ZrFe4SnAs2O15 (Pc) by ML-DFT (r2SCAN) => n_max − n_min 0.125
CrWO4 (P1) by ML-hybrid DFT (HSE06) => n_max − n_min 0.317